Estimated by a model fitted to DFT

formula & symmetry & case & method & migration barrier [eV] \\
\hline
Si & Fd-3m & Ag migration by the interstitial mechanism, diamond-cubic, charge 0 & surrogate hybrid DFT (HSE06) & 0.41 \\
aluminum oxide (Al$_2$O$_3$) & R$\bar{3}$c & vacancy-assisted diffusion of substitutional Mn on Al sites, corundum, doubly negative & ML-estimated hybrid DFT (HSE06) & 2.62 \\
germania (GeO$_2$) & P4$_2$/mnm & interstitial Br diffusion, rutile, singly positive & estimated hybrid DFT (HSE06) & 0.6 \\
Ga2O3 & C2/m & Mn migration by the interstitial mechanism, β-phase, charge 0 & surrogate DFT (r2SCAN) & 0.09 \\
silicon carbide (SiC) & P6$_3$mc & vacancy-assisted diffusion of substitutional O on Si sites, 4H, doubly positive & ML-DFT (r2SCAN) & 7.15 \\
hafnia (HfO$_2$) & Pca2$_1$ & interstitial Fe diffusion, polar orthorhombic, net charge 0 & surrogate DFT (r2SCAN) & 1.57 \\
aluminum arsenide (AlAs) & F$\bar{4}$3m & interstitial Sb diffusion, zinc-blende, net charge 0 & estimated hybrid DFT (HSE06) & 0.83 \\
zinc telluride (ZnTe) & F$\bar{4}$3m & interstitial Cd diffusion, zinc-blende, doubly positive & ML-predicted DFT (r2SCAN) & 0.64 \\